Estimated by a model fitted to DFT

At the ML-predicted HSE06 level, a complex of the N vacancy and a vacancy on the N site in wurtzite GaN (remark: shallow levels aren't counted) shows a +2/+1 ionization level above the VBM of 2.4 eV.

According to surrogate HSE06, the Fe_Al-Ni_i pair in alpha-Al2O3 (remark: shallow levels aren't counted) has a transition level above valence band (-1/-2) of 7.29 eV.

According to ML-estimated HSE06, carbon at a gallium site paired with titanium at a gallium site in zinc-blende GaAs (remark: shallow levels aren't counted) has a (0/-1) level measured from the valence band maximum of 1.31 eV.

According to ML-estimated HSE06, one Mn atom in an interstitial position paired with Ag occupying one Ga site at nearest-neighbour distance in crystalline InGaZnO4, with Ga and Zn ordered in rows (remark: shallow levels aren't counted) has a transition level above valence band (+2/+1) of 0.98 eV.

According to surrogate HSE06, substitutional P on the Zr sublattice paired with a Ni atom at an interstitial site in monoclinic ZrO2 (remark: shallow levels aren't counted) has a ε(-1/-3) above the valence band maximum of 4.67 eV.

At the ML-estimated HSE06 level, In on Zn's site next to La on Zn's site in zinc-blende ZnS (remark: shallow levels aren't counted) shows a position of the +1/0 level above the VBM of 3.29 eV.

According to ML-predicted HSE06, the S_N substitutional defect next to the F_N substitutional defect in zinc-blende BN (remark: shallow levels aren't counted) has a (0/-1) level measured from the valence band maximum of 4.81 eV.

According to estimated HSE06, Mg substituting for Ge immediately neighbouring an interstitial N atom in rutile GeO2 in P42/mnm (remark: shallow levels aren't counted) has a 0/-1 thermodynamic level (from VBM) of 1.96 eV.